Neural-network predictions for known or invented materials (not first-principles results).

We ran ML-r2SCAN meta-GGA on YMnGe6Ir5 (P1) and found that its spin polarisation of current is 2 %.

When GdPt2Si (Pnma) is calculated with ML-r2SCAN meta-GGA, the spin polarisation of current is 7 %.